- amorphous As47Ge14Se28Te11: ML-r2SCAN+D3 (remark: a learned potential made the glass) predicted gap without tail states 1.35 eV
- amorphous Sb65Te28Se7: ML-HSE06 (remark: a learned potential made the glass) predicted gap without tail states 1.16 eV